Surrogate-model predictions

Formula  Method  Work per unit area to separate the interface into two free surfaces [J/m2]
cubic YB₁₂ (100) covered by tetragonal Nb₅Te₄ (100)  ML-r²SCAN+rVV10  0.91